Task: estimate the ML-r2SCAN meta-GGA result for FeCo2Be [P4mm, No. 99].
Answer: ρλ along the worst axis 10.8 ×10⁻¹⁶ Ω m²

Q: What does ML-r2SCAN meta-GGA give for FeTiMo4 [P2/m, No. 10]?
A: The ρλ along the worst axis is 18.3 ×10⁻¹⁶ Ω m².

Task: estimate the ML-r2SCAN meta-GGA result for PdPt3Al4 [R3, No. 146].
Answer: ρλ along the worst axis 35.9 ×10⁻¹⁶ Ω m²

Task: estimate the ML-r2SCAN meta-GGA result for Sc5In2Te2 [Cmce, No. 64].
Answer: ρλ along the worst axis 68 ×10⁻¹⁶ Ω m²

Task: estimate the ML-r2SCAN meta-GGA result for MoPt2Ag [P4/mmm, No. 123].
Answer: ρλ along the worst axis 11.1 ×10⁻¹⁶ Ω m²

Task: estimate the ML-r²SCAN+rVV10 result for Sr4Ca3YTe8 [R-3m, No. 166].
Answer: ρλ along the worst axis 54 ×10⁻¹⁶ Ω m²

Q: What does ML-r2SCAN meta-GGA give for Mg5Ag4Al [P4/mmm, No. 123]?
A: The ρλ along the worst axis is 13.4 ×10⁻¹⁶ Ω m².

Task: estimate the ML-r2SCAN meta-GGA result for Mg3Zr15Sc2Fe10 [Pm, No. 6].
Answer: ρλ along the worst axis 66 ×10⁻¹⁶ Ω m²

Task: estimate the ML-r2SCAN meta-GGA result for ScAu2Bi [P4/mmm, No. 123].
Answer: ρλ along the worst axis 17.5 ×10⁻¹⁶ Ω m²

Q: What does ML-r²SCAN+rVV10 give for Mg3GaIn2 [C2/m]?
A: The ρλ along the worst axis is 11.7 ×10⁻¹⁶ Ω m².

Task: estimate the ML-r2SCAN meta-GGA result for Ba2NiRhSi2 [P-4m2, No. 115].
Answer: ρλ along the worst axis 55 ×10⁻¹⁶ Ω m²

Task: estimate the ML-r2SCAN meta-GGA result for Mg8RuPt2 [Immm].
Answer: ρλ along the worst axis 26.8 ×10⁻¹⁶ Ω m²

Q: What does ML-r2SCAN meta-GGA give for Mn4Ni5S15 [Cm, No. 8]?
A: The ρλ along the worst axis is 116 ×10⁻¹⁶ Ω m².

Q: What does ML-r2SCAN meta-GGA give for TaFe6Ru3Pt8 [C2/m, No. 12]?
A: The ρλ along the worst axis is 25.9 ×10⁻¹⁶ Ω m².

Q: What does ML-r2SCAN meta-GGA give for Sr2RhPtAl [Imm2, No. 44]?
A: The ρλ along the worst axis is 28.9 ×10⁻¹⁶ Ω m².

Task: estimate the ML-r2SCAN meta-GGA result for Y3Ga9Co6CuRu2 [P4/mmm, No. 123].
Answer: ρλ along the worst axis 52 ×10⁻¹⁶ Ω m²

Task: estimate the ML-r2SCAN meta-GGA result for CaYAu2Al2 [P-3m1, No. 164].
Answer: ρλ along the worst axis 18.6 ×10⁻¹⁶ Ω m²

Task: estimate the ML-r2SCAN meta-GGA result for CaGa6Al2 [Immm, No. 71].
Answer: ρλ along the worst axis 25.8 ×10⁻¹⁶ Ω m²

Q: What does ML-r2SCAN meta-GGA give for Hf4FeGe3 [I4/mcm, No. 140]?
A: The ρλ along the worst axis is 38.1 ×10⁻¹⁶ Ω m².

Task: estimate the ML-r2SCAN meta-GGA result for BaCaCu2Co2 [P-3m1, No. 164].
Answer: ρλ along the worst axis 116 ×10⁻¹⁶ Ω m²

Task: estimate the ML-r2SCAN meta-GGA result for EuLa5N6 [C2/m].
Answer: ρλ along the worst axis 276 ×10⁻¹⁶ Ω m²

Q: What does ML-r2SCAN meta-GGA give for Ta24Al3P3Ir2 [Cm, No. 8]?
A: The ρλ along the worst axis is 31.3 ×10⁻¹⁶ Ω m².

Task: estimate the ML-r2SCAN meta-GGA result for La2Ni4BiN3 [P-4m2].
Answer: ρλ along the worst axis 57 ×10⁻¹⁶ Ω m²

Task: estimate the ML-r2SCAN meta-GGA result for Zn2Ga4Al [R-3m].
Answer: ρλ along the worst axis 7.9 ×10⁻¹⁶ Ω m²